ML estimates.

[ML-r2SCAN meta-GGA] CuMo9P3Pt2 [#221]: interband contribution to ε_2 at 1.25 eV = 51.3
[ML-r2SCAN meta-GGA] Li2Cu2Bi2Te3Rh3 [I-4m2]: 650 nm reflectance = 49.7 %
[ML-r2SCAN meta-GGA] SnPdTe [#29]: N(E_F) including spin-orbit coupling = 0.160 per eV per atom
[ML-r2SCAN meta-GGA] Ti9Ge7 [P312]: localized surface plasmon resonance quality factor −ε_1/ε_2 at 633 nm = 0.00
[ML-r2SCAN meta-GGA] Y4SbSi3 [#8]: ρ_0 × λ = 25.5 ×10⁻¹⁶ Ω m²
[ML-r²SCAN + spin-orbit coupling] CdLi4Ge2TeS6 [#9]: conduction-band spin splitting Δ_c = 2.1 meV
[ML-r2SCAN meta-GGA] Au5VSi2 [#166]: interband contribution to ε_2 at 0.75 eV = 43.0
[ML-r2SCAN meta-GGA] CaNiCoP2 [I-4m2]: lowest volume plasmon energy E_p = 18.3 eV